Formula  Space group  Functional  Result
Ca4TiIn7Sn5Pt3  R3  ML-r2SCAN meta-GGA  ρλ product along the best axis 27.8 ×10⁻¹⁶ Ω m²
trigonal hafnium iron gold germanide Hf2FeAuGe2  P3m1  ML-r2SCAN meta-GGA  bulk resistivity × electron mean free path 42.1 ×10⁻¹⁶ Ω m²